# Machine-learning estimates for materials that may not exist (not calculations)

ML-r2SCAN+rVV10 run on non-crystalline Ga–Zn–O (33 at.% Ga, 8.8 at.% Zn and 58.2 at.% O) (remark: a learned potential made the glass) finished: Young's modulus of elasticity = 107 GPa
ML-r2SCAN+rVV10 run on non-crystalline Sn–Ta–O (21.2 at.% Sn, 10.4 at.% Ta and 68.4 at.% O) (remark: a learned potential made the glass) finished: Young's modulus of elasticity = 115 GPa
ML-DFT-r2SCAN run on non-crystalline ZrLaSiN (atomic ratio Zr:La:Si:N = 59:10:5:26) (remark: a learned potential made the glass; the modulus is about 15% above a fully relaxed glass's) finished: Young's modulus of elasticity = 109 GPa
ML-r2SCAN+rVV10 run on non-crystalline TaGeSeS (atomic ratio Ta:Ge:Se:S = 34:22:8:36) (remark: a learned potential made the glass) finished: Young's modulus of elasticity = 74 GPa
ML-r2SCAN+rVV10 run on non-crystalline Sr–W–O (28.1 at.% Sr, 10.9 at.% W and 60.9 at.% O) (remark: a learned potential made the glass) finished: Young's modulus of elasticity = 47.7 GPa
ML-r2SCAN+rVV10 run on amorphous Si85B15 at 2.528 g/cm³ (remark: a learned potential made the glass) finished: Young's modulus of elasticity = 135 GPa
ML-r2SCAN+rVV10 run on non-crystalline Si–Al–B–O–N (29.5 at.% Si, 4.4 at.% Al, 2.5 at.% B, 52.2 at.% O and 11.4 at.% N) (remark: a learned potential made the glass) finished: Young's modulus of elasticity = 93 GPa
ML-r2SCAN+rVV10 run on non-crystalline Al–Si–O–N (21.8 at.% Al, 16.4 at.% Si, 54.4 at.% O and 7.4 at.% N) (remark: a learned potential made the glass) finished: Young's modulus of elasticity = 127 GPa
ML-r2SCAN+rVV10 run on non-crystalline Hf–Si–Ti–O (27.7 at.% Hf, 3.7 at.% Si, 2 at.% Ti and 66.7 at.% O) (remark: a learned potential made the glass) finished: Young's modulus of elasticity = 137 GPa
ML-r2SCAN+rVV10 run on non-crystalline Hf–Ti–Zr–Nb–O (11.5 at.% Hf, 9.2 at.% Ti, 8.9 at.% Zr, 3.3 at.% Nb and 67.2 at.% O) (remark: a learned potential made the glass) finished: Young's modulus of elasticity = 131 GPa
ML-r2SCAN+rVV10 run on non-crystalline Sn–Zn–W–Ga–O (15.5 at.% Sn, 8.8 at.% Zn, 8.1 at.% W, 1.4 at.% Ga and 66.2 at.% O) (remark: a learned potential made the glass) finished: Young's modulus of elasticity = 91 GPa
ML-r2SCAN+rVV10 run on non-crystalline Hf–Si–Al–O (17.2 at.% Hf, 11 at.% Si, 6.2 at.% Al and 65.6 at.% O) (remark: a learned potential made the glass) finished: Young's modulus of elasticity = 114 GPa
ML-r2SCAN+rVV10 run on amorphous Zn34Ag26W25In15 oxide (remark: a learned potential made the glass) finished: Young's modulus of elasticity = 64 GPa
ML-r2SCAN+rVV10 run on amorphous Ga14As11Ge8Se67 (remark: a learned potential made the glass) finished: Young's modulus of elasticity = 18.9 GPa
ML-r2SCAN+rVV10 run on non-crystalline Zr–Lu–Pb–W–O (19.3 at.% Zr, 8.7 at.% Lu, 6.5 at.% Pb, 1.8 at.% W and 63.6 at.% O) (remark: a learned potential made the glass) finished: Young's modulus of elasticity = 94 GPa
ML-r2SCAN+rVV10 run on amorphous La57Hf25Si18 oxynitride with 6% N (remark: a learned potential made the glass) finished: Young's modulus of elasticity = 90 GPa
ML-r2SCAN+rVV10 run on amorphous Si51Zn27Y22 oxide (remark: a learned potential made the glass) finished: Young's modulus of elasticity = 83 GPa
ML-DFT-r2SCAN run on a-NiZn (atomic ratio Ni:Zn = 84:16) (remark: a learned potential made the glass; the modulus is about 15% above a fully relaxed glass's) finished: Young's modulus of elasticity = 120 GPa
ML-DFT-r2SCAN run on a-ZrNbP (atomic ratio Zr:Nb:P = 76:9:15) (remark: a learned potential made the glass; the modulus is about 15% above a fully relaxed glass's) finished: Young's modulus of elasticity = 95 GPa
ML-r2SCAN+rVV10 run on non-crystalline Sn–Hf–O (24 at.% Sn, 9.3 at.% Hf and 66.7 at.% O) (remark: a learned potential made the glass) finished: Young's modulus of elasticity = 134 GPa
ML-r2SCAN+rVV10 run on non-crystalline Al–Ti–O (27.3 at.% Al, 10.6 at.% Ti and 62.1 at.% O) (remark: a learned potential made the glass) finished: Young's modulus of elasticity = 152 GPa
ML-r2SCAN+rVV10 run on non-crystalline Al–Ge–Si–B–O (18.1 at.% Al, 7.8 at.% Ge, 7.4 at.% Si, 3.7 at.% B and 63 at.% O) (remark: a learned potential made the glass) finished: Young's modulus of elasticity = 91 GPa
ML-r2SCAN+rVV10 run on amorphous Ge45Sb6Te45Se4 (remark: a learned potential made the glass) finished: Young's modulus of elasticity = 29.2 GPa
ML-r2SCAN+rVV10 run on amorphous Ti77W23 oxide (remark: a learned potential made the glass) finished: Young's modulus of elasticity = 87 GPa